compound & space group & system & method & remark & E$_{form}$ (E$_F$ at midgap) [eV] \\
\hline
Cd$_2$HgTe$_3$ & Cc, No. 9 & Cd interstitial (Cd$_\text{i}$), in the growth that favours it most & ML-r2SCAN+rVV10 with HSE06 band edges & further charges may be stable & 1.11 \\